Calculated results with some random noise added

## monoclinic HfO₂ in P2₁/c, no. 14, copper–scandium complex (Cuᵢ–Sc_Hf)
approximate HSE06 results
association energy for Sc_Hf¹⁻ + Cuᵢ²⁺ → (Sc_Hf-Cuᵢ)¹⁺ (> 0 is attractive): 0.91 eV

## alpha-Al₂O₃, carbon–carbon complex (C_Al–C_Al)
approximate HSE06 results
association energy for C_Al¹⁺ + C_Al¹⁺ → (C_Al-C_Al)²⁺ (> 0 is attractive): 1.74 eV

## diamond cubic Si in Fd-3m, Al on Si's site next to interstitial F
approximate HSE06 results
association energy for Fermi level in the middle of the gap (> 0 is attractive): 1.29 eV

## MgO, vacancy–fluorine complex (V_O–F_O)
approximate HSE06 results
association energy for F_O¹⁺ + V_O¹⁺ → (F_O-V_O)²⁺ (> 0 is attractive): -0.57 eV

## monoclinic Ga₂O₃, zinc–fluorine complex (Zn_Ga–F_O)
approximate HSE06 results
association energy for neutral pair from neutral constituents (> 0 is attractive): 4.34 eV

## h-BN in P6₃/mmc, no. 194, vacancy–silicon complex (V_N–Si_B)
approximate HSE06 results
remark: Si_B–v_N(0) has rearranged away from the named sites
association energy for Si_B⁰ + V_N⁰ → (Si_B-V_N)⁰ (> 0 is attractive): 4.57 eV

## 4H-SiC, magnesium–germanium complex (Mg_Si–Ge_Si)
approximate HSE06 results
association energy for Ge_Si⁰ + Mg_Si¹⁺ → (Ge_Si-Mg_Si)¹⁺ (> 0 is attractive): -0.24 eV

## GaN, indium–germanium complex (In_Ga–Ge_Ga)
approximate HSE06 results
association energy for Fermi level in the middle of the gap (> 0 is attractive): 0.29 eV

## baddeleyite (ZrO₂), silicon–scandium complex (Si_Zr–Sc_Zr)
approximate HSE06 results
remark: some electrons of Sc_Zr–Si_Zr(-3) may be the host's own; some electrons of Si_Zr(-2) may be the host's own
association energy for Sc_Zr¹⁻ + Si_Zr²⁻ → (Sc_Zr-Si_Zr)³⁻ (> 0 is attractive): 0.28 eV